Compound; Space group; Method; Result
Ga8ZnMn2MgS16; Pmma; ML-r²SCAN+rVV10 and PBEsol+U; electronic part of the relative permittivity (εel) 6.32
Ga2Ni4Hf4SbAs; C2; ML-r2SCAN; electronic part of the relative permittivity (εel) 19.5
Li2PbNiO4; Imma; ML-r²SCAN+U and HSE06; electronic part of the relative permittivity (εel) 4.28
hafnium tin oxide HfSnO4; P-1; ML-r2SCAN; high-frequency dielectric constant ε∞ (r2SCAN) 4.37
Cs2Rb2As2O5; C2; ML-r2SCAN; electronic part of the relative permittivity (εel) 2.80
BeGeAs2; I-42d; ML-HSEsol; electronic part of the relative permittivity (εel) 10.6
Ca3As2Te4; P2_1/c; ML-r2SCAN; electronic part of the relative permittivity (εel) 10.0
AgBTe2; I-42d; ML-r2SCAN; electronic part of the relative permittivity (εel) 10.2